Values estimated by a neural network for known or invented materials (not first-principles results).

1. interface between crystalline Nb$_{3}$HfC$_{4}$ and SiO$_{2}$: ML-r2SCAN (remark: a learned potential made the glass; this method failed a lab check) metal gate effective work function 4.01 eV
2. interface between Pd$_{3}$Pt and HfO$_{2}$: ML-r2SCAN (remark: a learned potential made the glass; this method failed a lab check) metal gate effective work function 4.94 eV